Approximate values from a learned model for real and hypothetical materials (not simulated directly).

With ML-r2SCAN+rVV10 with HSE06 band edges, we obtain for substitutional N on the S site in Si$_{2}$SeS$_{3}$ (Cm) (remark: further charges may be stable) a (0/-) level relative to the valence band maximum of 1.36 eV.
With ML-DD-RSH-CAM, we obtain for Mg on Al's site in Al2O3 (C2/m) (remark: further charges may be stable) a (0/-) level relative to the valence band maximum of 2.12 eV.